# A fitted model's guesses for real and hypothetical materials (not simulated directly)

1. Ag₂ScAlS₄ (space group I-4): ML-r2SCAN+rVV10 effective mass (holes) 3.0 m_0
2. Pa$\bar{3}$ RuSe$_2$(100)/R$\bar{3}$m CuRhO$_2$(10$\bar{1}$4) heterojunction: ML-r2SCAN+rVV10 with HSE06 band edges valence band offset (RuSe$_2$ relative to CuRhO$_2$) -0.2 eV
3. HoInO$_3$ (space group Pnma, No. 62): ML-DFT (r2SCAN) G 66 GPa
4. c-BN(110) covered by ErPt$_3$: ML-r2SCAN with HSE06 band edges (remark: this method failed a lab check; 4f levels left out) n-type barrier height 2.7 eV
5. Cd(0001)/single-layer MoS$_2$: ML-r2SCAN+rVV10 unrelaxed work of adhesion 0.5 J m⁻²
6. Fm$\bar{3}$m SrO(100)/Fm$\bar{3}$m Ac(100) stack: ML-r2SCAN+rVV10 (remark: this method failed a lab check) interfacial work of separation 0.8 J m⁻²
7. amorphous Bi54Co27Te19 oxide: ML-r2SCAN+rVV10 (remark: a learned potential made the glass) density (d) 7.5 g/cc
8. Si–Al–Y–O–N glass (16.5 at.% Si, 12.8 at.% Al, 8.3 at.% Y, 58.1 at.% O and 4.4 at.% N): an ML model of a learned potential mass per unit volume 3.2 g/cc
9. interface of KTaO$_3$ with SrZrO$_3$ on a (001) La$_{0.5}$Y$_{0.5}$Sc$_{0.5}$Lu$_{0.5}$O$_3$ substrate: an ML model of a dielectric-dependent hybrid + spin-orbit coupling (remark: this method failed a lab check) conduction band offset (SrZrO$_3$ relative to KTaO$_3$) 1.9 eV
10. CdTe(001) covered by ZrB$_{12}$: ML-r2SCAN with HSE06 band edges (remark: this method failed a lab check) n-type barrier height 0.3 eV
11. CsBaRu$_4$In$_4$ (001) (space group P4/mmm, No. 123): ML-DFT (r2SCAN) surface energy σ 0.2 J m⁻²
12. interface of CaZrO$_3$ with KTaO$_3$ on a (001) CaZrO$_3$ substrate: an ML model of a dielectric-dependent hybrid + spin-orbit coupling (remark: this method failed a lab check) valence band offset (CaZrO$_3$ relative to KTaO$_3$) -0.3 eV
13. YVO$_4$ (space group P2/c, No. 13), vanadium on the Y site: ML-hybrid DFT (HSE06) (remark: further charges may be stable) ε(1+/0) − E$_v$ 1.9 eV
14. BeZnSi2P4 (space group I-4), (100) surface: ML-DFT (r2SCAN) IP 5.3 eV
15. In0.9375Ga0.0625As/GaP on GaSb(001): ML-HSE06 + spin-orbit coupling (remark: this method failed a lab check) conduction band offset (GaP relative to In$_{0.9375}$Ga$_{0.0625}$As) 0.3 eV
16. Rb$_4$NaNp$_3$S$_8$ (space group R$\bar{3}$m, No. 166): ML-hybrid DFT (HSE06) predicted electronic band gap 1.2 eV
17. PrAlO$_3$ (space group R$\bar{3}$c, No. 167): ML-DFT (r2SCAN) electronic part of the relative permittivity at the r²SCAN level 4.3
18. NbZnGa (space group P$\bar{6}$2m, No. 189), neutral Ga-site vacancy, Ga-rich limit: ML-DFT (r2SCAN) defect formation enthalpy ΔH$_f$ 1.9 eV
19. CdGa$_4$As$_4$Te (space group I$\bar{4}$, No. 82): ML-G0W0 with spin-orbit coupling predicted electronic band gap 1.0 eV
20. Re(0001) on Sr-ended SrSnO3(010) (orthorhombic perovskite structure): ML-r2SCAN+rVV10 (remark: this method failed a lab check) interfacial work of separation 1.0 J m⁻²
21. Mg$_4$MnSe$_4$S (space group Imm2, No. 44), absolute temperature 300 K: ML-DFT (r2SCAN) lattice thermal conductivity without isotope scattering 15 W/(m K)
22. CaSiO3 (space group P21/c), (100) surface, from the bulk band edges: ML-DFT (r2SCAN) IP 7.1 eV
23. CsSrBi (space group P4/nmm): ML-DFT (r2SCAN) formation enthalpy -0.9 eV atom⁻¹
24. Fm$\bar{3}$m InTe(100)/I4/mmm Ba$_2$SnO$_4$(001) Schottky contact: ML-r2SCAN+rVV10 with HSE06 band edges (remark: this method failed a lab check) n-type barrier height 1.8 eV
25. AgCrS$_2$ (space group P6$_3$/mmc, No. 194), temperature: 300: ML-r2SCAN+rVV10 κ$_L$ (avg., isotopically pure, 300 K, r2SCAN-BTE) 14 W/(m K)
26. interface of Si$_{0.8125}$Ge$_{0.125}$Sn$_{0.0625}$ with Si$_{0.4375}$Ge$_{0.46875}$Sn$_{0.09375}$ on a (001) Si substrate: ML-HSE06 + spin-orbit coupling (remark: this method failed a lab check) conduction band offset (Si$_{0.4375}$Ge$_{0.46875}$Sn$_{0.09375}$ relative to Si$_{0.8125}$Ge$_{0.125}$Sn$_{0.0625}$) 0.1 eV
27. GaP(110) covered by LaGa$_2$: ML-DFT (r2SCAN) areal energy density of the interface 0.5 J m⁻²
28. Mg$_2$(CN$_2$)Cl$_2$ (space group P1, No. 1): ML-DFT (r2SCAN) average electron effective mass 0.6 m_0
29. Er$_2$OTe$_2$ (space group P2$_1$/c, No. 14): ML-DFT (r2SCAN) ε$_∞$ 8.0
30. AgHoO$_2$ (space group R$\bar{3}$m, No. 166), Ag$_{i}$ diffusion, ion charge: 1, path: the easiest: ML-HSE06 on a learned potential's paths diffusion energy barrier 0.2 eV
31. Fm$\bar{3}$m Yb(111)/P2$_1$2$_1$2$_1$ GeF$_2$(011) stack: ML-r2SCAN+rVV10 (remark: this method failed a lab check) interfacial work of separation 3.2 J m⁻²
32. Ca3NbO5 (space group C2/m): ML-r2SCAN+U static relative permittivity 20